According to ML-r²SCAN+U, orthorhombic CrNiB3O7 (space group Cmme) has a F_vib(1000 K) of -63 meV/atom.
At the ML-r²SCAN+rVV10 level, triclinic Se10H12FeN6O2PdS4 (space group P-1) shows a F_vib(1000 K) of -149 meV/atom.
At the ML-r²SCAN+rVV10 level, triclinic Ga2MgTeSe3 (space group P1) shows a F_vib(1000 K) of -422 meV/atom.
At the ML-r²SCAN+U level, Rb2CrO4 (space group Pnma) shows a F_vib(1000 K) of -329 meV/atom.
According to ML-r²SCAN+rVV10, orthorhombic BiGaInSb2 (space group Amm2) has a F_vib(1000 K) of -532 meV/atom.
According to ML-r2SCAN meta-GGA, orthorhombic PbNa2O3 (space group Pnma) has a F_vib(1000 K) of -286 meV/atom.
At the ML-r²SCAN+rVV10 level, monoclinic Si2Ag2HgGeTe5S3 (space group Cm) shows a F_vib(1000 K) of -464 meV/atom.
According to ML-r²SCAN+U, orthorhombic Sn2CoO5 (space group Cmcm) has a F_vib(1000 K) of -218 meV/atom.
At the ML-r2SCAN meta-GGA level, trigonal AlMn9Sc2O12 (space group P-3m1) shows a F_vib(1000 K) of -247 meV/atom.
At the ML-r2SCAN meta-GGA level, monoclinic AgInGe2S6 (space group C2/c) shows a F_vib(1000 K) of -377 meV/atom.
At the ML-r²SCAN+U level, monoclinic Rb2In5Sb5Mo2P2Cl2 (space group P21) shows a F_vib(1000 K) of -469 meV/atom.
According to ML-r2SCAN meta-GGA, orthorhombic SnAg2SrS4 (space group I222) has a F_vib(1000 K) of -453 meV/atom.
At the ML-r²SCAN+rVV10 level, orthorhombic ZnRaBaSb2 (space group Cmc21) shows a F_vib(1000 K) of -555 meV/atom.
At the ML-r2SCAN meta-GGA level, cubic Rh4Ni9Fe3C3 (space group Fm-3m) shows a F_vib(1000 K) of -312 meV/atom.
At the ML-r²SCAN+rVV10 level, SrTeF (space group C2/m) shows a F_vib(1000 K) of -442 meV/atom.
At the ML-r2SCAN meta-GGA level, cubic Ga8P7N (space group F-43m) shows a F_vib(1000 K) of -292 meV/atom.